Provenance: each value below was estimated by a machine-learned model emulating the named method, and none was calculated or measured. Some random noise has been added.

Modelling Mo₅Si₃ (101) (W5Si3 structure) coated with Ag (111), with 8.7e14 atoms/cm² of chlorine at the boundary (remark: this method has passed no lab check, and failed one on pairs that react) with ML-r²SCAN+rVV10, one finds that the relaxed film-substrate work of separation is about 0.6 J m-2.
The defect-pair binding energy (all species neutral, positive for attraction) for a single tungsten adatom and an empty Se lattice site in adjacent positions in the WSe₂ monolayer lattice, according to ML-HSE, is 2.2 eV.
For a complex of an interstitial Cu atom and a Pt-on-Zn substitution in ZnO, the binding energy Eb (neutral pair from neutral constituents, positive if bound) expected from ML-HSE is 2.68 eV.
Checked the ML-r²SCAN relaxed work of separation for the Sn (100)/HfGeO₄ (001) (scheelite structure) interface after the addition of 8.5 sulfur atoms per square nanometre (remark: not checked against measurements) and got about 0.0 J m-2.
In ML-r²SCAN, the segregation energy associated with an interface between Bi (arsenic type) and Si (100) containing an interstitial iron atom (remark: an idealized interface) is -0.75 eV.
Our ML-r²SCAN estimate of the solute segregation energy (energy with the dopant at its preferred interface site less that with it in the semiconductor) for a single cobalt interstitial at the interface between CaGe (CrB type) and Si (100) (remark: an idealized interface) is -1.4 eV.
The ML-HSE data give the association energy (neutral defects, energy released on pairing) for the Li-O pair (Li_Si–O_i) in zinc-blende Si0.5Ge0.5 (ordered mixed crystal) as 1.0 eV.
Applied to the Tl (0001)/KBr (001) (rock salt structure) interface after the addition of 5.5 atoms of boron per square nanometre (remark: this method failed a lab check: a work of adhesion's change between two substrates), ML-r²SCAN+rVV10 gives the work of separation (relaxed, with the impurity staying on whichever surface gives the lower energy) as 0.38 J m-2.
